Q: What does ML-r²SCAN give for the LaCo₂Ge (10-11) surface in P6₃/mmc?
A: The work function φ is 3.50 eV.